Surrogate-model predictions

Compound & Method & Remark & Work of interfacial separation [J/m²] \\
\hline
F-43m BAs(111)B on Fm-3m CaF2(111) & surrogate r2SCAN+rVV10 & - & 0.83 \\
TiAl(001)/BiF$_{3}$(010) stack & surrogate r2SCAN+rVV10 & this method failed a lab check: work of separation & 3.35 \\